Estimated by a model fitted to DFT

germanium, N_i defect adjacent to Al occupying one Ge site by surrogate HSE06 (remark: shallow levels aren't counted) -> 0/-1 level, VBM-referenced 0.72 eV